These calculated values have been blurred a little, so none is exact

compound  symmetry  case  functional  remark  result
monoclinic HfO2  -  complex of the W_Hf substitutional defect and the Sc_Hf substitutional defect at nearest-neighbour separation  approximate HSE06  -  transition level above valence band (+2/+1) 0.11 eV
cubic Sc2O3  Ia-3  nearest-neighbor pair of silicon substituting for scandium and nitrogen replacing an oxygen atom  approximate HSE06  N_O–Si_Sc(+6) may not be converged; the host may rearrange around N_O–Si_Sc(+6)  transition level above valence band (+6/+5) 0.98 eV
silicon  -  nearest-neighbour pair of a single Cr interstitial and a single In atom replacing Si  approximate HSE06  -  pair binding energy at total charge +1 0.92 eV
bulk 2H-WS2  -  interstitial Ti carrying total charge +1, unpaired electrons: 3  approximate r2SCAN  -  migration barrier (within the (0 0 1) plane) 0.79 eV
In2O3  Ia-3  Si_In–V_In complex in charge state -2, bixbyite  approximate r2SCAN  -  rate-limiting migration barrier (in all three dimensions) 1.64 eV
Y2O3  Ia-3  Zn migration by the interstitial mechanism, bixbyite, charge 0  approximate HSE06  In r2SCAN a form with the displaced host atom further from the guest, or the host further rearranged, lies up to 0.4 eV below the lowest compact form  migration enthalpy (in all three dimensions) 0.21 eV
wurtzite AlN  -  B replacing an Al atom next to Li substituting for Al  approximate HSE06  -  charge transition level (0/-1) below the conduction band minimum 4.08 eV
β-Ga2O3  -  S substituting for O with Hf on the Ga sublattice as its nearest neighbour  approximate HSE06  -  binding energy (positive if they attract) (Hf_Ga(+1) + S_O(+2) → Hf_Ga–S_O(+3)) -0.7 eV
α-Al2O3  -  C on Al's site next to C on O's site  approximate HSE06  a level of C_Al–C_O may be missing  ε(0/-1) referenced to the valence band edge 3.9 eV
SiC  F-43m  migration of interstitial Sb, 3C, charge +3  approximate HSE06  r2SCAN's barrier changed by -0.59 eV from the smaller supercell to the larger, so it may not be converged in the cell's size; In r2SCAN a form with the displaced host atom further from the guest, or the host further rearranged, lies up to 0.5 eV below the lowest compact form  diffusion barrier (in all three dimensions) 3.89 eV
α-quartz SiO2  P3221  vacant Si site beside P replacing a Si atom  approximate HSE06  P_Si–v_Si(+1) may not be converged  binding energy for P_Si(+1) + v_Si(0) → P_Si–v_Si(+1) 0.98 eV
GaP  F-43m  As_P bound to a nearest-neighbour P vacancy in charge state -1, zinc-blende  approximate r2SCAN  -  energy barrier for diffusion (excluding formation) (in all three dimensions) 3.03 eV
InP  F-43m  B migration by the interstitial mechanism, zinc-blende, charge +3  approximate r2SCAN  The lowest form's or the saddle's largest moves, in the smaller cell and then in HSE06, add up to over 0.8 Å, so HSE06's value is less sure  activation energy for migration (in all three dimensions) 0.4 eV
h-BN  P63/mmc  nearest-neighbor pair of nitrogen on the boron site and an aluminum atom occupying a boron site  approximate HSE06  -  binding energy (positive if they attract) (Al_B(0) + N_B(+1) → Al_B–N_B(+1)) 0.6 eV
wurtzite GaN  -  single Li atom replacing Ga next to substitutional C on the N site  approximate HSE06  C_N–Li_Ga(+5) can rearrange into a lower defect; C_N–Li_Ga(+5) may not be converged; C_N–Li_Ga can rearrange into a lower defect; the host may rearrange around C_N(+3)  binding energy (positive if they attract) (C_N(+3) + Li_Ga(+1) + h⁺ → C_N–Li_Ga(+5)) 5.62 eV
HfZrO4  Pc  La_Hf-Ta_Hf complex, an ordered alloy  approximate HSE06  some electrons of La_Hf–Ta_Hf(-4) may be the host's own; some electrons of La_Hf–Ta_Hf(-5) may be the host's own; La_Hf–Ta_Hf(-5) may not be converged  transition level for -4/-5 relative to the VBM 5.1 eV